monoclinic ordered CaZn0.5Cd0.5Se2 (#5) (carriers: electrons) was studied in ML-HSE06 with spin-orbit coupling where it matters, over all directions, where its electron effective mass equals 0.269 m_e.
the Li3N (10-10) (P6/mmm)/SiC2N4 (111) (Pn-3m) interface was studied in ML-r²SCAN+rVV10 (remark: this method failed a lab check), where its ideal work of separation equals 1.61 J/m².
Within ML-r²SCAN, amorphous Ge58Y22Ti20 oxide (remark: a learned potential made the glass) is found to have a predicted gap with tail states of 3.45 eV.
The (10-14) surface of Ba2MgAu6Al (R-3m) was studied in ML-r²SCAN, where its *OH adsorption energy ΔE from r2SCAN equals -1.47 eV.
monoclinic Ca2ZrAg3 (#12) was studied in ML-r²SCAN, where its bulk elastic modulus equals 55 GPa.
Within ML-r²SCAN, Sn and Mg on each other's sites in MgSnN2 (I-42d) (charge: 0) is found to have an antisite pair formation energy (nearby sites) of 1.33 eV.
Within ML-RPBE, the (100) face of tetragonal In4GaSn (#123) is found to have a RPBE Ead(OH) of 0.13 eV.
trigonal Zr12Al4In2Sn2PC3 (#164) was studied in ML-r²SCAN, where its predicted band gap Eg equals 0.00 eV.
Within ML-DD-RSH-CAM, a substitutional S impurity at the O site in tetragonal SiO2 (#136) (remark: further charges may be stable) is found to have a trap level Et − Ev (+/0) of 2.67 eV.
crystalline MoNbN2 on amorphous HfSiO4 with 7 O/nm² between them was studied in ML-r²SCAN (remark: a learned potential made the glass; this method failed a lab check), where its effective work function of the metal on the dielectric equals 5.78 eV.
4H-SiC (000-1) with a Zr2Pd overlayer was studied in ML-r²SCAN with HSE06 band edges (remark: this method failed a lab check), where its electron barrier height equals 1.21 eV.
Within ML-r²SCAN, monoclinic SrTeF6 (#12) is found to have a predicted band gap Eg of 4.46 eV.